Machine-learning estimates (not simulated directly):

[ML-DFT-r2SCAN] V3AlYBrO10 (Cm): electron effective mass m* = 3.8 m₀
[ML-DFT-r2SCAN] Mo3Lu2O12 (P212121): electron effective mass m* = 4.4 m₀
[ML-r²SCAN+U] Sr2CeUO6 (P21/c): electron effective mass m* = 4.0 m₀
[ML-r²SCAN+U+rVV10] RbZr2Cl6 (C2/m): electron effective mass m* = 7.3 m₀
[ML-r²SCAN+rVV10] CaAu2SiSeS3 (P1): electron effective mass m* = 0.38 m₀
[ML-HSE06 with spin-orbit coupling where it matters, over all directions] SnSc2MgN4 (C2): electron effective mass m* = 0.44 m₀
[ML-HSE06 with spin-orbit coupling where it matters, over all directions] MnSrO2 (P-1): electron effective mass m* = 0.45 m₀
[ML-DFT-r2SCAN] Au2SrF8 (P4/mcc): electron effective mass m* = 2.54 m₀